Approximate values from a learned model for possibly hypothetical materials (not calculations):

ML-r2SCAN+rVV10 run on TiAl(101) on a SrMoO4(001) (scheelite type) substrate (remark: this method failed a lab check) finished: work of separation = 1.57 J/m²
ML-r2SCAN run on Sn6Ru4Sm (#121) finished: shear modulus = 63 GPa
ML-DD-RSH-CAM run on SnBaSr (#62), native Ba interstitial (remark: further charges may be stable) finished: transition level above valence band (+1/0) = 0.42 eV
ML-HSE06 run on Ga5TlO3N4 (#194) finished: estimated band gap = 1.74 eV
ML-r2SCAN run on ZnPt5Sc6 (#97) finished: estimated band gap = 0.00 eV
ML-r2SCAN run on Ba3FeB3O9 (#148), temperature: 300 K finished: isotopically pure lattice thermal conductivity = 2.53 W/(m K)
ML-r2SCAN+rVV10 run on AuMn3N (#221), (211) slab finished: work function = 4.00 eV
ML-r2SCAN run on Au4NiFe (#166) finished: bulk modulus = 153 GPa
ML-r2SCAN+rVV10 with HSE06 band edges run on CoSi2(110)–1L-ZrNCl interface (remark: this method failed a lab check) finished: electron barrier = 0.34 eV
ML-r2SCAN+rVV10 run on GaTi3Te6 (P-3m1) finished: plasma frequency = 2.06 eV
ML-HSE06 + SOC run on Ge/MgSe interface, pseudomorphic on InP(110) (remark: this method failed a lab check) finished: hole barrier from the first layer into the second = 2.41 eV
ML-r2SCAN+rVV10 run on amorphous La35Ti34Si16Hf15 oxide (remark: a learned potential made the glass) finished: density = 5.47 g/cm³
ML-PBEsol run on FeCo4Hf3 (R-3m) finished: resistivity at 300 K = 25.0 μΩ cm
ML-r2SCAN with HSE06's shift run on amorphous Al64Mo24Si12 oxide (remark: a learned potential made the glass; this method failed a lab check) finished: estimated Tauc gap = 4.09 eV
ML-PBEsol + SOC run on PtSc2 (#62) finished: resistivity at 300 K = 133 μΩ cm
ML-r2SCAN run on Sc8TiN6 (R-3) finished: mean linear thermal expansion at 300 K = 7.4 ppm/K